Machine-learning estimates, not calculations

| Formula | Method | Remark | Result |
|---|---|---|---|
| L12 HfIr3(111) covered by tetragonal CoPt(001) | ML-r²SCAN+rVV10 | - | work of separation (WoS) 4.75 J m⁻² |
| cubic KHgF3(100) covered by tetragonal Zr3GeO8(001) | ML-r²SCAN+rVV10 | - | work of separation (WoS) 1.33 J m⁻² |
| tetragonal TiAlN2(001) [rock salt (100)] covered by tetragonal Zr2Si(211) | ML-r²SCAN+rVV10 | - | work of separation (WoS) 2.62 J m⁻² |
| orthorhombic PdGe(011) covered by cubic CoAl(111) | ML-r²SCAN+rVV10 | - | work of separation (WoS) 3.64 J m⁻² |
| P-62m Pt2Ge(11-21) on Cmc21 Ge2ON2(100) | ML-r²SCAN+rVV10 | this method failed a lab check: work of separation | work of separation (WoS) 2.24 J m⁻² |
| cubic Si(111) covered by cubic SrTe(100) | ML-r²SCAN+rVV10 | - | work of separation (WoS) 0.94 J m⁻² |
| orthorhombic Ag2GeS3(110) covered by fcc Th(111) | ML-r²SCAN+rVV10 | this method failed a lab check: work of separation | work of separation (WoS) 2.96 J m⁻² |
| Fm-3m Ag(111) on I4/mmm BaO2(110) | ML-r²SCAN+rVV10 | this method failed a lab check: work of separation | work of separation (WoS) 0.59 J m⁻² |
| P63/mmc Cr2AlC(0001) on Im-3m Fe(100) | ML-r²SCAN+rVV10 | - | work of separation (WoS) 5.14 J m⁻² |
| monoclinic TaAs2(20-1) covered by Heusler Co2FeGa(111) | ML-r²SCAN+rVV10 | - | work of separation (WoS) 3.24 J m⁻² |
| Pd(111)/ZnF2(100) (rutile structure) | ML-r²SCAN+rVV10 | this method has passed no lab check, and failed one on pairs that react | interfacial cleavage energy 0.57 J m⁻² |
| hexagonal Zr5Ge3(10-10) covered by bcc W(100) | ML-r²SCAN+rVV10 | - | work of separation (WoS) 4.84 J m⁻² |
| I4/mcm W2B(001) on Fm-3m LiCl(100) | ML-r²SCAN+rVV10 | this method failed a lab check: work of separation | work of separation (WoS) 0.51 J m⁻² |
| cubic RhSi(100) covered by fcc Co(100) | ML-r²SCAN+rVV10 | - | work of separation (WoS) 3.71 J m⁻² |
| C49 ZrSi2(010) covered by tetragonal Ta2B(001) | ML-r²SCAN+rVV10 | - | work of separation (WoS) 5.36 J m⁻² |
| cubic CaO(100) covered by orthorhombic Mo2C(010) | ML-r²SCAN+rVV10 | this method failed a lab check: work of separation | work of separation (WoS) 1.26 J m⁻² |
| Ir(001)/MoB(112) (α-MoB structure) | ML-r²SCAN+rVV10 | this method has passed no lab check, and failed one on pairs that react | interfacial cleavage energy 5.31 J m⁻² |
| PbFCl-type CaHBr(001) covered by C15 YPt2(111) | ML-r²SCAN+rVV10 | this method failed a lab check: work of separation | work of separation (WoS) 0.51 J m⁻² |
| tetragonal CuAl2(211) covered by trigonal TiTe2(0001) | ML-r²SCAN+rVV10 | - | work of separation (WoS) 0.8 J m⁻² |
| Pm-3m TiRe(100) on P42/mnm SnO2(100) | ML-r²SCAN+rVV10 | this method failed a lab check: work of separation | work of separation (WoS) 4.25 J m⁻² |
| tetragonal VNi3(101) covered by fcc Cu(100) | ML-r²SCAN+rVV10 | - | work of separation (WoS) 4.06 J m⁻² |
| trigonal ZrS2(0001) covered by tetragonal ZrO2(101) | ML-r²SCAN+rVV10 | - | work of separation (WoS) 0.47 J m⁻² |
| cubic ZrRh3(100) covered by fcc Cu(100) | ML-r²SCAN+rVV10 | - | work of separation (WoS) 3.83 J m⁻² |
| rhombohedral RbTbSe2(11-20) covered by tetragonal BaS3(100) | ML-r²SCAN+rVV10 | - | work of separation (WoS) 0.59 J m⁻² |
| Cd(0001) on AlN(10−10) (wurtzite structure) | ML-r²SCAN+rVV10 | this method failed its lab check | interfacial cleavage energy 1.2 J m⁻² |
| cubic SrHg(111) covered by fcc Pd(100) | ML-r²SCAN+rVV10 | - | work of separation (WoS) 2.83 J m⁻² |
| I4/mcm Fe2B(101) on I4/mmm ZrAl3(001) | ML-r²SCAN+rVV10 | - | work of separation (WoS) 3.43 J m⁻² |
| cubic ZrOS(110) covered by perovskite CaSnO3(100) | ML-r²SCAN+rVV10 | - | work of separation (WoS) 1.95 J m⁻² |
| β′-TaRu(101) covered by TiSi2(010) (Cmcm) | ML-r²SCAN+rVV10 | - | work of separation (WoS) 4.16 J m⁻² |
| CsCl-type YbIn(110) covered by cubic YB12(111) | ML-r²SCAN+rVV10 | - | work of separation (WoS) 3.37 J m⁻² |
| α-SrTa2O6(100) covered by hexagonal WB2(0001) | ML-r²SCAN+rVV10 | this method failed a lab check: work of separation | work of separation (WoS) 1.68 J m⁻² |
| orthorhombic Rb2P3(111) covered by rhombohedral Ni3Se2(10-11) | ML-r²SCAN+rVV10 | this method failed a lab check: work of separation | work of separation (WoS) 0.58 J m⁻² |